Surrogate-model predictions

1. fluorite CaF2, Na occupying one Ca site adjacent to the Sr-on-Ca substitution: estimated HSE06 binding energy (positive if they attract) (between neutral defects) 0.33 eV
2. InGaZnO4 (P2/m), Ge_Zn substitution next to Sc on the Zn site, an ordered alloy: surrogate HSE06 (remark: shallow levels aren't counted) ε(+3/+1) − E_V 2.98 eV
3. rock-salt MgO, H interstitial beside Sr on the Mg site: ML-predicted HSE06 energy gain upon Sr_Mg(0) + H_i(+1) → Sr_Mg–H_i(+1) 0.21 eV
4. rutile GeO2 (P42/mnm), interstitial Be next to interstitial vanadium (V, which isn't a vacancy): ML-estimated HSE (remark: shallow levels aren't counted) (3+/2+) CTL above the VBM 2.61 eV
5. SiGe, ordered as zinc blende (the real alloy is random), interstitial hydrogen next to a N_i interstitial: surrogate HSE06 binding energy at E_F = the conduction band's bottom 0.76 eV
6. beta-Ga2O3 (C2/m), complex of substitutional C on the O site and a vacancy on the Ga sublattice at nearest-neighbour separation: estimated HSE06 binding energy (attraction positive) for C_O(0) + v_Ga(-3) → C_O–v_Ga(-3) 0.29 eV
7. bixbyite In2O3, nearest-neighbor pair of carbon replacing an oxygen atom and carbon on the indium site: ML-HSE06 stabilization energy of the pair in C_In(+1) + C_O(+2) → C_In–C_O(+3) 2.87 eV
8. In0.5Ga0.5As, with In and Ga in alternate (001) planes (the real alloy is mostly random), substitutional B on the Ga site and Mg on the Ga sublattice side by side: estimated HSE06 binding energy with the Fermi level at the conduction band's bottom 0.07 eV